Machine-learning estimates, not calculations

* Pm-3m YAg(100) on Fm-3m ScB12(110): estimated r2SCAN+rVV10 work of separation per unit area 4.3 J m-2
* orthorhombic CuSe2 (101) covered by cubic CoGa (110): estimated r2SCAN+rVV10 work of separation per unit area 1.57 J m-2
* Fm-3m Al(111) on Pnma TiB(101): estimated r2SCAN+rVV10 work of separation per unit area 3.63 J m-2
* P6/mmm HfB2(10-11) on P4/mbm Mo3B2(100): estimated r2SCAN+rVV10 work of separation per unit area 4.36 J m-2